Machine-learning estimates, not calculations

## In₄Se₃ (010) [Pnnm]/SnF₄ (001) [I4/mmm]
estimated r2SCAN+rVV10 results
work of separation per unit area: 0.25 J/m²

## interface between Re (0001) and SiO₂ (0001) (quartz structure)
estimated r2SCAN+rVV10 results
remark: this method failed a lab check: a work of adhesion's change between two substrates
interface separation energy: 0.35 J/m²